These calculated values have been blurred a little, so none is exact.

Note that the approximate HSE complex binding energy (positive means attraction) for n-type limit, EF = Ec for Zr on Sc's site next to a vacancy of O in cubic Sc2O3 (Ia-3) is about 0.21 eV.
Question: For the O-Te pair (O_As–Te_As) in GaAs, what is the complex binding energy (positive means attraction) for p-type limit, EF = Ev in approximate HSE? Answer: 0.17 eV.
We consider the Al-W pair (Al_Hf–W_Hf) in monoclinic HfZrO4 (Pc, ordered alloy) (remark: some electrons of Al_Hf–W_Hf(-5) may be the host's own; Al_Hf–W_Hf(-5) may not be converged; some electrons of W_Hf(-4) may be the host's own), for which the approximate PBE0 complex binding energy (positive means attraction) for Al_Hf[-] + W_Hf[4-] -> (Al_Hf-W_Hf)[5-] is 0.4 eV.
The table lists the approximate HSE complex binding energy (positive means attraction) for Mg_C[0] + O_C[0] -> (Mg_C-O_C)[0] for Mg on C's site next to O on C's site in C (Fd-3m) as 5.88 eV.
For the Mg-Si pair (Mg_Hf–Si_Hf) in orthorhombic HfO2 (Pca21) (remark: the host may rearrange around Mg_Hf–Si_Hf(0); the host may rearrange around Mg_Hf(+1)), the approximate HSE complex binding energy (positive means attraction) for Fermi level at the host's own trapped hole's level is about 0.63 eV.
Estimated complex binding energy (positive means attraction) for Si_La[-] + V_La[3-] -> (Si_La-V_La)[4-] for the Si-vacancy pair (Si_La–V_La) in hexagonal La2O3 (remark: the host may rearrange around Si_La–v_La(-4); Si_La–v_La(-4) may not be converged; Si_La–v_La can rearrange into a lower defect) (approximate HSE): about 0.15 eV.
Evaluating the complex binding energy (positive means attraction) for O_C[2+] + Sc_Si[-] -> (O_C-Sc_Si)[+] for the O-Sc pair (O_C–Sc_Si) in 4H-SiC with approximate HSE gives about 2.37 eV.
Going by approximate r²SCAN, the complex binding energy (positive means attraction) for Mg_Ti[0] + Nb_Ti[+] -> (Mg_Ti-Nb_Ti)[+] for the Mg-Nb pair (Mg_Ti–Nb_Ti) in anatase TiO2 (I41/amd) (remark: the host may rearrange around Mg_Ti–Nb_Ti(+1)) should be about -0.1 eV.
Going by approximate HSE, the complex binding energy (positive means attraction) for p-type limit, EF = Ev for the P-vacancy pair (P_C–V_C) in 4H-SiC should be about -0.5 eV.
For reference, the approximate HSE complex binding energy (positive means attraction) for EF = Ev + Eg/2 for the C-H pair (C_As–H_i) in cubic BAs is 1.81 eV.
For Ge on Si's site next to interstitial C in diamond cubic Si (Fd-3m), the approximate HSE complex binding energy (positive means attraction) for p-type limit, EF = Ev is about 0.12 eV.
